Estimated by a model fitted to DFT

We ran ML-estimated HSE06 hybrid DFT on Si on Al's site next to interstitial O in wurtzite AlN (space group P63mc) and found that its binding energy (Si_Al^{1+} + O_i^{0} ⇌ (Si_Al-O_i)^{1+}, > 0 is attractive) is 0.16 eV.

We ran ML-HSE06 hybrid DFT on Br_i migration in zircon-type ZrSiO4 (singly negative) and found that its migration barrier is 0.14 eV.

We ran surrogate HSE06 hybrid DFT on substitutional tellurium on the oxygen site next to substitutional sodium on the hafnium site (Te_O–Na_Hf) in m-hafnia and found that its binding energy (Fermi energy at the conduction band edge, > 0 is attractive) is 0.76 eV.

When S on O's site next to Si on O's site in wurtzite BeO (space group P63mc) is calculated with ML-predicted HSE06 hybrid DFT, the binding energy (S_O^{0} + Si_O^{1-} ⇌ (S_O-Si_O)^{1-}, > 0 is attractive) is 0.82 eV.

We ran ML-HSE06 hybrid DFT on vanadium at an interstitial site next to palladium at a substitutional site in silicon (remark: shallow levels aren't counted) and found that its (2+/1+) thermodynamic transition level below the conduction band edge is 1.1 eV.

When Ru_i migration in monoclinic zirconium dioxide (net charge 0) is calculated with ML-r2SCAN meta-GGA, the migration barrier is 2.51 eV.

We ran ML-HSE06 hybrid DFT on substitutional silicon on the antimony site next to substitutional lithium on the gallium site (Si_Sb–Li_Ga) in gallium antimonide and found that its binding energy (Li_Ga^{2-} + Si_Sb^{1-} + 2 h⁺ ⇌ (Li_Ga-Si_Sb)^{1-}, > 0 is attractive) is -0.09 eV.

When interstitial oxygen next to carbon at an interstitial site (O_i–C_i) in α-aluminum oxide is calculated with ML-HSE06 hybrid DFT (remark: shallow levels aren't counted), the (1−/2−) thermodynamic transition level above the valence band edge is 4.92 eV.

We ran ML-predicted HSE06 hybrid DFT on copper at an interstitial site next to substitutional beryllium on the gallium site (Cu_i–Be_Ga) in beta-gallium(III) oxide (space group C2/m, monoclinic) (remark: shallow levels aren't counted) and found that its (2+/1+) thermodynamic transition level above the valence band edge is 0.48 eV.

When cobalt at an interstitial site next to substitutional tin on the strontium site (Co_i–Sn_Sr) in tetragonal STO (space group I4/mcm, tetragonal) is calculated with ML-predicted HSE06 hybrid DFT (remark: shallow levels aren't counted), the (5+/4+) thermodynamic transition level above the valence band edge is 0.99 eV.

When substitutional sulfur on the oxygen site next to substitutional beryllium on the magnesium site (S_O–Be_Mg) in magnesia is calculated with ML-predicted HSE06 hybrid DFT, the binding energy (Be_Mg^{1+} + S_O^{3+} ⇌ (Be_Mg-S_O)^{4+}, > 0 is attractive) is 2.29 eV.

We ran ML-predicted r2SCAN meta-GGA on Sb_i migration in fluorite-type calcium fluoride (singly negative) and found that its migration barrier is 0.8 eV.

We ran surrogate HSE06 hybrid DFT on nickel at an interstitial site next to substitutional barium on the zinc site (Ni_i–Ba_Zn) in zinc(II) oxide (remark: shallow levels aren't counted) and found that its (1+/0) thermodynamic transition level above the valence band edge is 2.25 eV.

When vanadium migration by the vacancy mechanism in SiC (space group P63mc) (4H, on C's site, paired with a vacancy of C, charge -2) is calculated with ML-HSE06 hybrid DFT, the migration barrier is 4.11 eV.

We ran ML-HSE06 hybrid DFT on N migration by the interstitial mechanism in LaAlO3 (space group R-3c) (rhombohedral, charge +1) and found that its migration barrier is 2.09 eV.

We ran surrogate HSE06 hybrid DFT on manganese at an interstitial site next to substitutional hafnium on the gallium site (Mn_i–Hf_Ga) in gallium(III) nitride (remark: shallow levels aren't counted) and found that its (2+/1+) thermodynamic transition level above the valence band edge is 1.78 eV.

When Cu_i migration in zincblende boron nitride (net charge 0) is calculated with ML-predicted HSE06 hybrid DFT, the migration barrier is 0.58 eV.

We ran ML-r2SCAN meta-GGA on Ge migration by the interstitial mechanism in GaP (space group F-43m) (zinc-blende, charge +4) and found that its migration barrier is 1.94 eV.

We ran ML-estimated HSE06 hybrid DFT on Co_i migration in α-quartz germania (triply positive) and found that its migration barrier is 0.44 eV.

When substitutional silicon on the gallium site next to substitutional germanium on the gallium site (Si_Ga–Ge_Ga) in gallium(III) arsenide is calculated with estimated HSE06 hybrid DFT, the binding energy (neutral defects, > 0 is attractive) is -0.29 eV.

We ran estimated r2SCAN meta-GGA on Ru_i migration in zincblende boron arsenide (singly positive) and found that its migration barrier is 1.88 eV.

When substitutional titanium on the tungsten site next to substitutional molybdenum on the tungsten site (Ti_W–Mo_W) in 2H-tungsten diselenide is calculated with ML-HSE06 hybrid DFT, the binding energy (neutral defects, > 0 is attractive) is -0.09 eV.

We ran surrogate HSE06 hybrid DFT on substitutional hafnium on the lanthanum site next to substitutional iron on the lanthanum site (Hf_La–Fe_La) in hexagonal lanthana and found that its binding energy (Fe_La^{0} + Hf_La^{1+} ⇌ (Fe_La-Hf_La)^{1+}, > 0 is attractive) is 0.23 eV.

When substitutional silicon on the oxygen site next to substitutional selenium on the oxygen site (Si_O–Se_O) in HZO (space group Pc, monoclinic) (chemically ordered alloy) is calculated with ML-estimated HSE06 hybrid DFT (remark: shallow levels aren't counted), the (4+/2+) thermodynamic transition level above the valence band edge is 2.64 eV.